## Si28H24MnN4O10 [P-1]
ML-r2SCAN+rVV10 results
energy distance to the next-lowest conduction band with the same spin orientation: 0.1 eV

## Y2CuGe4O12 [P-1]
ML-r²SCAN results
energy distance to the next-lowest conduction band with the same spin orientation: 1.6 eV

## CaMnO(BO3) [Pnma]
ML-r2SCAN+U results
energy distance to the next-lowest conduction band with the same spin orientation: 0.0 eV

## Na3CrO4 [P2_1]
ML-r2SCAN+U results
energy distance to the next-lowest conduction band with the same spin orientation: 0.0 eV

## K5Gd3Al2O10 [Cm]
ML-r²SCAN results
energy distance to the next-lowest conduction band with the same spin orientation: 0.3 eV

## Ca2CoZrO6 [P2_1/c]
ML-r2SCAN+U results
energy distance to the next-lowest conduction band with the same spin orientation: 0.0 eV

## double perovskite Sr2CrTaO6
ML-r2SCAN+U results
energy distance to the next-lowest conduction band with the same spin orientation: 0.4 eV

## Ba2YHfMnSbS8 [Cm]
ML-r2SCAN+rVV10 results
energy distance to the next-lowest conduction band with the same spin orientation: 0.2 eV

## Pb2Ni(BO3)2 [P2_1/c]
ML-r²SCAN results
energy distance to the next-lowest conduction band with the same spin orientation: 0.0 eV

## BiMnPaO6 [C2/m]
ML-r2SCAN+U results
energy distance to the next-lowest conduction band with the same spin orientation: 0.1 eV

## C28H24OsP6O8 [P-1]
ML-r2SCAN+rVV10 results
energy distance to the next-lowest conduction band with the same spin orientation: 0.0 eV

## Na3SrEu2BiSb2 [P-1]
ML-r2SCAN+rVV10 results
energy distance to the next-lowest conduction band with the same spin orientation: 0.2 eV

## C8H8K2CoN6O11 [P-1]
ML-r2SCAN+rVV10 results
energy distance to the next-lowest conduction band with the same spin orientation: 0.2 eV

## Fr2Tc2MoBr13 [R3]
ML-r2SCAN+rVV10 results
energy distance to the next-lowest conduction band with the same spin orientation: 0.0 eV

## CsPaMn2CoO8 [P-1]
ML-r2SCAN+U results
energy distance to the next-lowest conduction band with the same spin orientation: 0.2 eV

## RaSr7Mn2Ti6O24 [Amm2]
ML-r2SCAN+U results
energy distance to the next-lowest conduction band with the same spin orientation: 0.1 eV

## Sr2Cu2CrAlO7 [Ima2]
ML-r2SCAN+U results
energy distance to the next-lowest conduction band with the same spin orientation: 0.0 eV

## NaGdMoWO8 [I-4]
ML-r²SCAN results
energy distance to the next-lowest conduction band with the same spin orientation: 0.1 eV

## Mn3VO8 [R-3m]
ML-r2SCAN+U+rVV10 results
energy distance to the next-lowest conduction band with the same spin orientation: 0.1 eV

## Ni8O2(TeO6)(PO4)2 [P2_1/c]
ML-r2SCAN+U results
energy distance to the next-lowest conduction band with the same spin orientation: 0.1 eV

## La2NpO5(OH) [P1]
ML-r²SCAN results
energy distance to the next-lowest conduction band with the same spin orientation: 0.2 eV

## Cs2Ca2V6Ge2O19 [Cm]
ML-r2SCAN+U results
energy distance to the next-lowest conduction band with the same spin orientation: 0.0 eV

## Ba3Y7ScMn3Ag2S19 [I4/mcm]
ML-r²SCAN results
energy distance to the next-lowest conduction band with the same spin orientation: 0.0 eV

## Li4TePuO6 [C2]
ML-r2SCAN+U results
energy distance to the next-lowest conduction band with the same spin orientation: 0.2 eV